These calculated values have been blurred a little, so none is exact.

Result for Fe on Ga's site next to Si on Ga's site in β-Ga2O3 (C2/m), approximate HSE06 level, transition level below conduction band (+2/+1): 3.83 eV.
Here the transition level below conduction band (+4/+3) for the vacancy–Ge complex (Va<sub>N</sub>–Ge<sub>Al</sub>) in wurtzite AlN (P6<sub>3</sub>mc) (remark: Ge_Al–v_N(+4) may not be converged; at or just beyond a band edge in HSE06) is given by approximate HSE06 as about 5.45 eV.
The transition level below conduction band (+1/0) for In on Hf's site next to Ta on Hf's site in monoclinic HfO2 (P21/c), according to approximate HSE06, is 5.1 eV.
The value we adopt for the approximate HSE06 transition level below conduction band (+8/+6) of a S atom occupying an O lattice site in monoclinic HfO<sub>2</sub> (remark: S_O(+8) may not be converged; the host may rearrange around S_O(+6); S_O(+6) may not be converged) is about 5.3 eV.
Using approximate HSE06, we find that the transition level below conduction band (-1/-2) for the Si–Lu complex (Si<sub>Hf</sub>–Lu<sub>Hf</sub>) in baddeleyite-type HfO<sub>2</sub> (remark: some electrons of Lu_Hf–Si_Hf(-2) may be the host's own) is about 1.07 eV.
Our approximate HSE06 estimate of the transition level below conduction band (+4/+3) for the Y–N complex (Y<sub>Hf</sub>–N<sub>O</sub>) in ordered Hf<sub>0.5</sub>Zr<sub>0.5</sub>O<sub>2</sub> (Pc, ordered alloy structure) (remark: the host may rearrange around N_O–Y_Hf(+4); N_O–Y_Hf(+4) may not be converged) is about 4.3 eV.
The transition level below conduction band (-1/-3) that approximate HSE06 assigns to Mg on Si's site next to P on Si's site in β-Si3N4 (P63/m) is 0.8 eV.
For reference, the approximate HSE06 transition level below conduction band (-1/-2) for the Sc–Al complex (Sc<sub>Si</sub>–Al<sub>Si</sub>) in 4H-SiC is 2.0 eV.
With exchange and correlation described by approximate HSE06, the transition level below conduction band (-2/-3) for a vacancy of La next to a vacancy of O in hexagonal La2O3 (P-3m1) is 0.53 eV.
Property: transition level below conduction band (+3/+1); system: the S–Ge complex (S<sub>O</sub>–Ge<sub>Ga</sub>) in monoclinic Ga<sub>2</sub>O<sub>3</sub>; approximate HSE06 value: about 2.99 eV.
With approximate HSE06, the transition level below conduction band (+1/-2) for the vacancy–Al complex (Va<sub>Zn</sub>–Al<sub>Ga</sub>) in indium gallium zinc oxide InGaZnO<sub>4</sub> (P2/m, ordered alloy structure) (remark: the host may rearrange around Al_Ga–v_Zn(+1); a lower state of Al_Ga–v_Zn(+1) may be missing; Al_Ga–v_Zn can rearrange into a lower defect) is about 1.5 eV.
